At the ML-DFT (r2SCAN) level, ZnGa$_{2}$O(BO$_{3}$)$_{2}$ (R32) shows a hole mass (in the ab plane) of 7.6 m_e.
According to ML-r2SCAN+rVV10, SrGaGeH (P3m1) has a hole mass (in the ab plane) of 0.221 m_e.
According to ML-DFT (r2SCAN), thallium hexafluoroantimonate (R$\bar{3}$) has a hole mass (in the ab plane) of 3.8 m_e.
According to ML-r2SCAN+rVV10, CrPoI (P3m1) has a hole mass (in the ab plane) of 0.86 m_e.
According to ML-r2SCAN+rVV10, K3NaY4Mg4Cl24 (P312) has a hole mass (in the ab plane) of 16.6 m_e.
According to ML-r2SCAN+rVV10, SrSnCl6 (R-3m) has a hole mass (in the ab plane) of 1.85 m_e.
At the ML-DFT (r2SCAN) level, Zr$_{2}$Tl$_{3}$Pb$_{3}$C$_{3}$O$_{16}$ (I4/mmm) shows a hole mass (in the ab plane) of 2.20 m_e.
At the ML-DFT (r2SCAN) level, Zn$_{2}$AsPN$_{4}$ (I$\bar{4}$) shows a hole mass (in the ab plane) of 1.04 m_e.
According to ML-r2SCAN+rVV10, CaHI (P4/nmm) has a hole mass (in the ab plane) of 1.61 m_e.
At the ML-DFT (r2SCAN) level, K$_{2}$NaZrSeBrF$_{4}$ (I4mm) shows a hole mass (in the ab plane) of 3.01 m_e.
At the ML-r2SCAN+U level, Ni$_{2}$(WO$_{4}$)$_{3}$ (R$\bar{3}$) shows a hole mass (in the ab plane) of 13.2 m_e.
At the ML-DFT (r2SCAN) level, Cd$_{4}$SrF$_{10}$ (I4/m) shows a hole mass (in the ab plane) of 5.6 m_e.
According to ML-r2SCAN+U, GdCrSeO$_{6}$ (P$\bar{3}$1c) has a hole mass (in the ab plane) of 7.0 m_e.
At the ML-DFT (r2SCAN) level, NaHoCu$_{2}$F$_{8}$ (I422) shows a hole mass (in the ab plane) of 27.2 m_e.
At the ML-DFT (r2SCAN) level, K$_{4}$YPu$_{3}$S$_{8}$ (R$\bar{3}$m) shows a hole mass (in the ab plane) of 8.2 m_e.
According to ML-DFT (r2SCAN), Ag2TiF6 (P42/mnm) has a hole mass (in the ab plane) of 6.6 m_e.